Wherever a method is named below, the value is a machine-learned estimate of what it would give, not a calculation or measurement. Some random noise has been added.

The surrogate r²SCAN+rVV10 relaxed film-substrate work of separation for an interface holding an amount of Zr equivalent to 1/4 ML between Cu3Au(111) and Al-terminated 211 MAX-type Ti2AlN(0001) (remark: this method has passed no lab check, and failed one on pairs that react) is 3.29 J m⁻².
In the surrogate HSE description of a Co substitutional paired with an interstitial Nb atom (Co_Ge–Nb_i) in Ge (germanium), the binding energy (positive if they attract) (between neutral defects) is 2.48 eV.
For the Na_i defect at the interface of Ge(100) with an overlayer of a-Lu2O3 (remark: an idealized interface; a learned potential made the glass), the surrogate r²SCAN segregation energy is about -1.73 eV.
Within the surrogate r²SCAN approximation, the best-site segregation energy for LaS on Ge(100) with a single vanadium interstitial at the interface (remark: an idealized interface) takes the value -1.1 eV.
The surrogate HSE prediction for the pairing energy (neutral defects, isolated defects minus complex) of a tungsten–chromium defect pair (Wᵢ–Cr_Ge) in zinc blende SiGe (an ordered alloy) is 2.5 eV.
In the case of the NiP (relaxed from COD 1537574)/Si(110) heterointerface hosting the Sb_Si substitutional defect (remark: an idealized interface), the segregation energy per dopant atom from surrogate r²SCAN is -0.8 eV.
For the complex formed by the Ni interstitial and a Sn atom occupying a Cu lattice site (Ni_i–Sn_Cu) in Cu2O (Pn-3m), we find the surrogate HSE association energy (positive means attraction) for neutral pair from neutral constituents to be 1.51 eV.
Within surrogate HSE, the association energy (energy released on pairing, with all species neutral) for a single Mn atom replacing W in the first coordination shell of an extra S atom on the monolayer in 1L WSe2 comes to 0.70 eV.
Method: surrogate r²SCAN; property: relaxed separation energy per unit area; structure: CuPd(110)/spinel-type ZnGa2O4(001) with O impurities at 4.3e14 cm⁻² between film and substrate (remark: not checked against measurements); value: 0.6 J m⁻².
This section concerns B on Cd's site next to interstitial F in zinc-blende CdTe (F-43m), whose binding energy (isolated defects minus complex) for neutral defects in surrogate HSE is 2.5 eV.
Using surrogate HSE, we find that the trap binding energy (last interstitial only, all species neutral, positive if trapped) for Cu at an interstitial site held at the vacancy-centred PV cluster in α-germanium is about 3.7 eV.
The surrogate r²SCAN functional places the segregation energy (dopant energy at the best interface site minus that inside the semiconductor) for an interstitial Ag atom at the Pd/Si(100) interface (remark: an idealized interface) at -2.3 eV.
In the case of Al on a host lattice site at the plane of contact between ScCu and Ge(110) (remark: an idealized interface), the interface segregation energy from surrogate r²SCAN is -1.0 eV.
In the surrogate HSE description of Pt substituting for Ce complexed with Ge substituting for Ce in fluorite cerium(IV) oxide, the E_bind for neutral defects (> 0 is attractive) is about 0.3 eV.
Based on surrogate r²SCAN+rVV10, the relaxed interfacial work of separation for the interface between Ta(110) and rhombohedral oxyfluoride-type YOF(0001) containing 8.1e14 atoms/cm² of Ti (remark: this method failed a lab check: a work of adhesion's change between two substrates) is estimated at 1.3 J m⁻².
The predicted relaxed work of separation for an interface holding 9.2 F atoms per square nanometre between Pd(001) and rutile-type RuO2(110) (remark: this method has passed no lab check, and failed one on pairs that react), using surrogate r²SCAN+rVV10, is 1.44 J m⁻².
